crystal & space group & method & hole mass [m_e] \\
\hline
Cs2Li3TlF6 & #12 & ML-DFT-r2SCAN & 3.4 \\
K3La2B2P3N10 & #2 & ML-r2SCAN+rVV10 & 2.67 \\
Au(OH)2F & #62 & ML-r2SCAN+rVV10 & 2.46 \\
AlCdGa3P4S & #1 & ML-r2SCAN+rVV10 & 0.61 \\
C11H6Cl2FN & Pnma & ML-r2SCAN+rVV10 & 5.6 \\
NaAlCr2O8 & #1 & ML-r2SCAN+U & 6.3 \\
GeF4 & #13 & ML-r2SCAN+rVV10 & 9.9 \\
Al2SiO5 & #2 & ML-DFT-r2SCAN & 3.22 \\
CsVMoSe6 & #8 & ML-DFT-r2SCAN & 1.81 \\
SrZnOS & P63mc & ML-r2SCAN+rVV10 & 1.22 \\
Mg3CuRh8O16 & #1 & ML-r2SCAN+U & 7.4 \\
Na2Zn3Cu4Sn3Te9S3 & #8 & ML-HSE06 with spin–orbit coupling & 0.44 \\